Q: What does ML-r2SCAN give for Rh₁₄Bi₈Mg₇AcO₄₆ (space group P6₃/mmc, no. 194)?
A: The bulk modulus is 160 GPa.